Estimates from a network trained on simulations for possibly hypothetical materials (not calculations):

a-Al2O3 with a Fe3Ca overlayer
functional: ML-DFT (r2SCAN)
remark: a learned potential made the glass
work per unit area to separate the interface without relaxation: 2.2 J/m^2

largely disordered PtSc on amorphous HfO2
functional: ML-DFT (r2SCAN)
remark: a learned potential made the glass
work per unit area to separate the interface without relaxation: 4.0 J/m^2

a-HfSiO4 with a BiTi overlayer
functional: ML-DFT (r2SCAN)
remark: a learned potential made the glass
work per unit area to separate the interface without relaxation: 0.4 J/m^2

a-HfO2 with an AlRe overlayer
functional: ML-DFT (r2SCAN)
remark: a learned potential made the glass
work per unit area to separate the interface without relaxation: 2.4 J/m^2

a-SiO2 with a Fe3Hf overlayer
functional: ML-DFT (r2SCAN)
remark: a learned potential made the glass
work per unit area to separate the interface without relaxation: 2.3 J/m^2

a-SiO2 with a Zn3Ir overlayer
functional: ML-DFT (r2SCAN)
remark: a learned potential made the glass
work per unit area to separate the interface without relaxation: 0.4 J/m^2

a-ZrO2 with a CdV overlayer
functional: ML-DFT (r2SCAN)
remark: a learned potential made the glass
work per unit area to separate the interface without relaxation: 1.0 J/m^2

Mg3La on amorphous ZrO2
functional: ML-DFT (r2SCAN)
remark: a learned potential made the glass
work per unit area to separate the interface without relaxation: 2.6 J/m^2

a-ZrO2 with a crystalline W3ZrN4 overlayer, with 7 interfacial O atoms per nm²
functional: ML-DFT (r2SCAN)
remark: a learned potential made the glass
work per unit area to separate the interface without relaxation: 4.0 J/m^2

a-HfO2 with a Ni3Cr overlayer, with 2 interfacial O atoms per nm²
functional: ML-DFT (r2SCAN)
remark: a learned potential made the glass
work per unit area to separate the interface without relaxation: 2.5 J/m^2

a-HfSiO4 with a crystalline Zr3ScN4 overlayer
functional: ML-DFT (r2SCAN)
remark: a learned potential made the glass
work per unit area to separate the interface without relaxation: 1.4 J/m^2

a-HfO2 with a crystalline HfN overlayer
functional: ML-DFT (r2SCAN)
remark: a learned potential made the glass
work per unit area to separate the interface without relaxation: 2.8 J/m^2

a-SiO2 with a crystalline MoPd overlayer
functional: ML-DFT (r2SCAN)
remark: a learned potential made the glass
work per unit area to separate the interface without relaxation: 1.0 J/m^2

a-ZrO2 with a crystalline Ru3Al overlayer
functional: ML-DFT (r2SCAN)
remark: a learned potential made the glass
work per unit area to separate the interface without relaxation: 2.0 J/m^2

crystalline ZrAlN2 on amorphous ZrO2
functional: ML-DFT (r2SCAN)
remark: a learned potential made the glass
work per unit area to separate the interface without relaxation: 3.3 J/m^2

a-HfO2 with a Pd3Zr overlayer
functional: ML-DFT (r2SCAN)
remark: a learned potential made the glass
work per unit area to separate the interface without relaxation: 2.0 J/m^2

a-Al2O3 with a crystalline VC overlayer
functional: ML-DFT (r2SCAN)
remark: a learned potential made the glass
work per unit area to separate the interface without relaxation: 0.8 J/m^2

NbSi on amorphous ZrO2
functional: ML-DFT (r2SCAN)
remark: a learned potential made the glass
work per unit area to separate the interface without relaxation: 1.8 J/m^2

a-Al2O3 with a LaPt overlayer
functional: ML-DFT (r2SCAN)
remark: a learned potential made the glass
work per unit area to separate the interface without relaxation: 2.3 J/m^2

a-HfO2 with a Pt3Y overlayer
functional: ML-DFT (r2SCAN)
remark: a learned potential made the glass
work per unit area to separate the interface without relaxation: 2.5 J/m^2

a-SiO2 with a PbRe overlayer
functional: ML-DFT (r2SCAN)
remark: a learned potential made the glass
work per unit area to separate the interface without relaxation: 0.1 J/m^2

a-ZrO2 with a CrCo overlayer
functional: ML-DFT (r2SCAN)
remark: a learned potential made the glass
work per unit area to separate the interface without relaxation: 2.7 J/m^2

a-Al2O3 with a crystalline Nb3YC4 overlayer
functional: ML-DFT (r2SCAN)
remark: a learned potential made the glass
work per unit area to separate the interface without relaxation: 1.9 J/m^2

a-HfSiO4 with a crystalline Zr3TiC4 overlayer, with 2 interfacial O atoms per nm²
functional: ML-DFT (r2SCAN)
remark: a learned potential made the glass
work per unit area to separate the interface without relaxation: 2.6 J/m^2